Estimated by a model fitted to DFT

Formula & Theory & Remark & Result \\
\hline
Pt$_3$Ge(112)/Bi$_2$O$_3$(10$\bar{1}$) interface & estimated r2SCAN+rVV10 & this method failed a lab check: work of separation & interface separation energy 0.75 J m-2 \\
Ta(110) on top of YF$_3$(010) & estimated r2SCAN+rVV10 & this method failed a lab check: a work of adhesion's change between two substrates & work of interfacial separation per unit area 0.74 J m-2 \\
BaMg$_2$Bi$_2$(10$\bar{1}$1)/BaTe$_2$(100) interface & estimated r2SCAN+rVV10 & - & interface separation energy 0.51 J m-2 \\
ScPt$_3$(111)/GaPO$_4$(0001) interface & estimated r2SCAN+rVV10 & this method failed a lab check: work of separation & interface separation energy 2.25 J m-2 \\
Fm-3m KCl(100) on I23 Bi12SiO20(100) & estimated r2SCAN+rVV10 & - & interface separation energy 0.37 J m-2 \\
Sr(001) on top of Y$_2$SiO$_5$(001) & estimated r2SCAN+rVV10 & this method failed a lab check: a work of adhesion's change between two substrates & work of interfacial separation per unit area 1.02 J m-2 \\
Fe$_3$Al(100)/RbLuSe$_2$(0001) interface & estimated r2SCAN+rVV10 & this method failed a lab check: work of separation & interface separation energy 0.32 J m-2 \\
ScAl$_3$(110)/NbSe$_2$(0001) interface & estimated r2SCAN+rVV10 & - & interface separation energy 1.64 J m-2 \\
NiSi$_2$(111)/MgI$_2$(0001) interface & estimated r2SCAN+rVV10 & this method failed a lab check: work of separation & interface separation energy 0.28 J m-2 \\
Pnma PtGe(001) on P63/mmc LaSeF(0001) & estimated r2SCAN+rVV10 & this method failed a lab check: work of separation & interface separation energy 0.73 J m-2 \\
CuPd(110) on TiSi2(010) (C54 structure) & estimated r2SCAN+rVV10 & this method has passed no lab check, and failed one on pairs that react & work of interfacial separation per unit area 3.65 J m-2 \\
Au(100)/Ca$_2$AsI(10$\bar{1}$4) interface & estimated r2SCAN+rVV10 & this method failed a lab check: work of separation & interface separation energy 1.31 J m-2 \\